Estimates, from a fitted model

Columns: ML-estimated static dielectric constant ε_s; ML-estimated fundamental band gap [eV]; ML-estimated modulus of compression [GPa]; ML-estimated characteristic Debye temperature [K]
Ba4O15SeSi3Zn2: 9.4 5.00 90 380
CaGe4K6O18Zr3: 11.8 5.14 80 440
VO2F: 23.3 2.34 32 390
Ca4CoMn2S9: 12.1 1.55 57 320
DyS6TaTi: 43.8 0.70 54 280
La2MgO5Sr: 26.8 5.13 120 430
Sr4ErSiB3O12: 10.2 6.38 100 460
CeO6Rb8: 11.2 2.86 36 220